Within ML-r²SCAN+rVV10 with HSE06 band edges, ML InSe supported on IrO2(110) (remark: this method failed a lab check) is found to have an n-SBH of 1.0 eV.
ML GaS supported on Y(0001) was studied in ML-r²SCAN+rVV10 with HSE06 band edges (remark: this method failed a lab check), where its n-SBH equals 1.6 eV.
ML PdS2 supported on Co(0001) was studied in ML-r²SCAN+rVV10 with HSE06 band edges (remark: this method failed a lab check), where its n-SBH equals 0.8 eV.
monolayer BiOCl on Pt(110) was studied in ML-r²SCAN+rVV10 with HSE06 band edges (remark: this method failed a lab check), where its n-SBH equals 0.0 eV.